Approximate values: calculated results with some random noise added.

With approximate HSE06, the transition level above valence band (+1/-1) for H_i in zincblende ZnS is 1.89 eV.
In the approximate HSE06 with spin–orbit coupling description of the magnesium telluride/HgxZn1−xTe (x = 0.625) interface on a (001) CdTe substrate, the electron barrier from the first layer into the second is -1.7 eV.
The approximate HSE06 value of the binding energy (positive if they attract) (between neutral defects) for Ca on Y's site next to a vacancy of Y in cubic Y2O3 (Ia-3) (remark: the host may rearrange around Ca_Y–v_Y(0)) is about 0.4 eV.
For reference, the approximate HSE06 migration barrier (along [0 0 1]) for Co migration by the interstitial mechanism in HfO2 (Pca21, polar orthorhombic, charge +3) (remark: At the highest saddle the closed shell isn't the lowest electronic state; If the spin changes on the way, to 4 unpaired electrons, the barrier in r2SCAN could be as low as 2.86 eV; If the spin changes on the way, to 4 unpaired electrons, the barrier in HSE06 could be as low as 2.84 eV; If the spin changes on the way, to 2 unpaired electrons, the barrier in r2SCAN in the smaller cell could be as low as 3.11 eV) is about 3.96 eV.
The approximate HSE06 value of the transition level above valence band (+1/0) for H_i in 2H-WSe2 is 1.36 eV.
For the transition level above valence band (-3/-4) for V_Ge in Ge-I, the approximate HSE06 value is about 0.8 eV.
Here the migration barrier (along [0 0 1]) for interstitial Fe diffusion in polar orthorhombic HfO2 (net charge 0, unpaired electrons: 2) is given by approximate HSE06 as 2.03 eV.
The approximate HSE06 functional places the migration barrier (in all three dimensions) for interstitial Ca diffusion in rhombohedral YOF (doubly positive) (remark: In r2SCAN the search met a form with two or more host atoms on other elements' sites, 2.2 eV under the path's top) at about 4.33 eV.
As for Hf on Al's site next to a vacancy of La in rhombohedral LaAlO3 (R-3c) (remark: the host may rearrange around Hf_Al–v_La(+2); a lower state of Hf_Al–v_La(+2) may be missing; the host may rearrange around Hf_Al–v_La(0)), the transition level above valence band (+2/0) with approximate HSE06 comes out at 0.28 eV.
System: F-43m InP(110) on F-43m BAs(110); functional: approximate r²SCAN+rVV10 with HSE06 band edges; valence offset (film less substrate): about -0.50 eV.
With approximate r²SCAN+rVV10, the work of separation for Pnma PtSi(011) on F-43m InP(110) (remark: this method failed a lab check: work of separation) is 1.2 J/m².
Approximate r2SCAN | diffusion of the Ru_Ta-V_Ta complex in bcc Ta | activation energy of diffusion | 4.92 eV
Based on approximate r2SCAN, the upper bound on the migration barrier (in all three dimensions) for interstitial P diffusion in rutile SnO2 (triply positive) (remark: At the lowest form or the saddle a carrier is only weakly bound, and spreads over much of the supercell) is estimated at about 1.92 eV.
The approximate r2SCAN number for the segregation energy (from the interior of AlAs) of zinc substituted for aluminum or gallium at the interface between AlAs and the GaAs(001) substrate (2D concentration of 1.56×10¹⁴ atoms per cm²) is about -0.2 eV.
With the approximate r2SCAN functional, the energy relative to the main interface site (in place of Si, in the interior of Si0.5Ge0.5) for Sb replacing Ge or Si at the interface between Si0.5Ge0.5 and the Si(001) substrate (2D concentration of 1.69×10¹⁴ atoms per cm²) (remark: the alloy is an ordered stand-in) works out to about 0.09 eV.
For the segregation energy (from the interior of Al0.25Ga0.75As) for germanium substituted for aluminum or gallium at the interface between Al0.25Ga0.75As and the GaAs(001) substrate (2D concentration of 1.56×10¹⁴ atoms per cm²), the approximate r2SCAN value is 0.0 eV.
For N_O in hafnon (HfSiO4), the transition level above valence band (+2/+1) expected from approximate r2SCAN is 0.0 eV.
For interstitial Ta diffusion in anatase TiO2 (net charge +5) (remark: In r2SCAN a form with the displaced host atom further from the guest, or the host further rearranged, lies up to 0.3 eV below the lowest compact form), the approximate HSE06 migration barrier (in all three dimensions) is about 2.32 eV.
